Estimates, from a fitted model

Datasheet — hexagonal Al0.04Ga0.96N (space group #186)
ML-estimated bandgap ........ 3.31 eV
monoclinic Ag2CdGeSe4 (#7) is described by an ML-estimated energy gap of 1.4 electron volts.
% lithium tetrachloroaurate: ML-estimated band gap = 2.14 eV
Chapter 3 focuses on S2Br, with an ML-estimated bandgap of 2.71 eV.